ML-DFT-HSE06 gives PbMn4Br12 [Im-3m] a predicted Eg of 0.25 eV. ML-DFT-HSE06 gives Ba3Sr2Al2Se6 [#166] a predicted Eg of 0.98 eV. ML-DFT-HSE06 predicts that Sc2Sn3Hg6Sb2Se18 [#1] has a predicted Eg of 1.58 eV. ML-DFT-HSE06 predicts that Y2As [#63] has a predicted Eg of 0.00 eV. ML-DFT-HSE06 gives Ba3Ca9Fe8I8O20 [#199] a predicted Eg of 3.50 eV. ML-DFT-HSE06 predicts that K2GeTe4 [#14] has a predicted Eg of 1.72 eV. ML-DFT-HSE06 gives Mg2AuSbN4 [Pmn21] a predicted Eg of 1.62 eV. an ML model of an optimally tuned hybrid with spin-orbit coupling predicts that LaScHgSe4 [Cm] has a predicted Eg of 1.70 eV. ML-DFT-HSE06 predicts that MnSe3O9 [#44] has a predicted Eg of 3.16 eV. ML-HSE06 with spin-orbit coupling predicts that RbAg3TeSe [C2/m] has a predicted Eg of 0.57 eV. ML-DFT-HSE06 predicts that Ba12CaSn4Bi2As12 [#5] has a predicted Eg of 1.03 eV. ML-G0W0 with spin-orbit coupling predicts that InS3 [#1] has a predicted Eg of 2.48 eV. ML-DFT-HSE06 gives AgNi7Ta16O48 [#65] a predicted Eg of 1.69 eV. ML-DFT-HSE06 predicts that Ni7Hg2O4F14 [#2] has a predicted Eg of 1.40 eV. ML-DFT-HSE06 predicts that C8H7BrO2Ru [#2] has a predicted Eg of 3.81 eV. ML-DFT-HSE06 predicts that GaIn16Si15O48 [P312] has a predicted Eg of 1.74 eV. ML-DD-RSH-CAM with spin-orbit coupling predicts that La5AlSi2O13 [#11] has a predicted Eg of 7.67 eV. ML-DFT-HSE06 predicts that Li6TcMoPbBr15 [#225] has a predicted Eg of 1.90 eV. ML-DFT-HSE06 gives SrCdS2 [#62] a predicted Eg of 2.68 eV. ML-HSE06 with spin-orbit coupling predicts that Li2SnAs2 [#164] has a predicted Eg of 0.11 eV. ML-DFT-HSE06 predicts that Y4Ag3 [I4/mmm] has a predicted Eg of 0.00 eV. ML-DFT-HSE06 predicts that BaKrF8 [P422] has a predicted Eg of 3.24 eV. ML-DFT-HSE06 gives TcCu [P-1] a predicted Eg of 0.00 eV. ML-DFT-HSE06 predicts that Sr2CaMoO6 [#225] has a predicted Eg of 3.39 eV. ML-DFT-HSE06 predicts that La8V7WO32 [#1] has a predicted Eg of 1.83 eV. ML-DFT-HSE06 gives C17H14O2 [#9] a predicted Eg of 3.48 eV. ML-DFT-HSE06 gives CaNiO3 [P63mc] a predicted Eg of 3.01 eV. ML-DD-r2SCANH with spin-orbit coupling gives Ag8GaAl7S16 [#82] a predicted Eg of 3.54 eV. ML-DFT-HSE06 predicts that NaAg2PO4 [#31] has a predicted Eg of 2.53 eV. ML-DFT-HSE06 gives Pt2Sc2O7 [#15] a predicted Eg of 3.21 eV. ML-DFT-HSE06 predicts that Cu3SiAs2H3Pd3 [#187] has a predicted Eg of 0.00 eV. ML-DFT-HSE06 predicts that C7H14O6 [#107] has a predicted Eg of 6.77 eV.